formula & theory & remark & work of separation per unit area [J m⁻²] \\
\hline
P-6m2 TaN(11-20) on P4/nmm ThOTe(001) & ML-r²SCAN+rVV10 & this method failed a lab check & 1.17 \\